Values estimated by a neural network for real and hypothetical materials

crystal  space group  system  theory  remark  result
SiGe(110) contacted by tantalum ditelluride  -  -  ML-r2SCAN with HSE06 band edges  this method failed a lab check  φBn 0.61 eV
MoCo5Ga4 intermetallic  P4/mmm  -  ML-r²SCAN  -  intrinsic resistivity at 300 K 14.1 μΩ-cm
Rb2LiGaF6  R-3m  -  ML-HSE  -  predicted bandgap 8.99 eV
Ru3Si2S8  I-42d  (110) facet, from the bulk band edges  ML-r2SCAN+U  -  ionization potential (IP) 5.63 eV
Zn4SeS3  P-43m  Gd on Zn's site  ML-r2SCAN with HSE06 band edges  further charges may be stable; 4f levels left out  (1+/0) thermodynamic transition level above the valence band edge 2.99 eV
Sb2OS2  P-1  interstitial H  ML-DD-RSH-CAM  further charges may be stable  (1+/0) thermodynamic transition level above the valence band edge 2.15 eV
C12H23PSe  P-1  (10-1) facet  ML-r²SCAN  -  ionization potential (IP) 4.33 eV
KZn3Ag2F9  P4/m  -  ML-r2SCAN0  -  low-frequency dielectric constant 9.7
aluminum phosphide (001) contacted by ruthenium dioxide  -  -  ML-r²SCAN  -  interface energy E_int -4.04 J m⁻²
Co4GeSi  P4/nmm  -  ML-r²SCAN  -  formation energy -0.15 eV per atom
non-crystalline Ta0.51Ca0.29W0.2Ox  -  -  ML-r2SCAN+rVV10  a learned potential made the glass  Young's modulus of elasticity 65 GPa
CsCuBr3  C2221  (151) surface, from the bulk band edges  ML-HSE  -  ionization potential (IP) 6.89 eV
Ag2ZnSiTe4  R-3  -  ML-r²SCAN  -  low-frequency dielectric constant 11.3
Sr3SbBO3  P6_3/mmc  Li replacing Sr (Li_Sr)  ML-DD-RSH-CAM  further charges may be stable  (1+/0) thermodynamic transition level above the valence band edge 0.27 eV
a-SiO2/(Ag,Gd)Ox/a-HfO2 (Ag:Gd = 50:50 in the interlayer)  -  -  ML-r²SCAN  a learned potential made the glass; this method failed a lab check; the HfO2 is largely crystalline  ΔVth -0.844 V
CaZrO3  Pnma  Sr on Zr's site  ML-r2SCAN with HSE06 band edges  further charges may be stable  (0/1-) thermodynamic transition level above the valence band edge 1.07 eV